These calculated values have been blurred a little, so none is exact

HfO2 in Pca21, Zr on Hf's site next to interstitial O | approximate HSE06 hybrid DFT | binding energy of the complex (energy cost of separating the pair) for (Zr_Hf-O_i)⁰ formed from Zr_Hf⁰ + O_i⁰ 0.13 eV
Ge in Fd-3m, manganese diffusing interstitially, diamond-cubic, 2+ charge state, unpaired electrons: 5 | approximate r2SCAN meta-GGA | migration barrier in all three dimensions 0.46 eV
4H-SiC, (Be_Si + P_C) complex | approximate HSE06 hybrid DFT | binding energy of the complex (energy cost of separating the pair) for (Be_Si-P_C)⁺¹ formed from Be_Si⁰ + P_C⁺¹ 1.42 eV
c-Si, (Ga_Si + V_Si) complex | approximate HSE06 hybrid DFT | (+1/0) CTL above the VBM 0.24 eV
hexagonal GaN, (Ge_Ga + V_Ga) complex | approximate HSE06 hybrid DFT | binding energy of the complex (energy cost of separating the pair) for (Ge_Ga-V_Ga)⁺¹ formed from Ge_Ga⁺¹ + V_Ga⁰ 0.38 eV
m-ZrO2, (Ti_Zr + O_i) complex | approximate HSE06 hybrid DFT | binding energy of the complex (energy cost of separating the pair) for (Ti_Zr-O_i)⁺² formed from Ti_Zr⁰ + O_i⁺² 0.17 eV
α-Al2O3 in R-3c, Ga on Al's site next to interstitial O | approximate HSE06 hybrid DFT | binding energy of the complex (energy cost of separating the pair) for (Ga_Al-O_i)⁰ formed from Ga_Al⁰ + O_i⁰ -0.09 eV
alpha-quartz SiO2, (C_Si + S_O) complex | approximate HSE06 hybrid DFT (remark: C_Si–S_O(-2) can rearrange into a lower defect; some electrons of C_Si–S_O(-2) may be the host's own; C_Si–S_O can rearrange into a lower defect; the host may rearrange around C_Si–S_O(-2)) | (-1/-2) CTL above the VBM 7.12 eV